B1 Hf2 Ir2 Si2 (P3̄) | ML-r²SCAN | compression modulus 215 GPa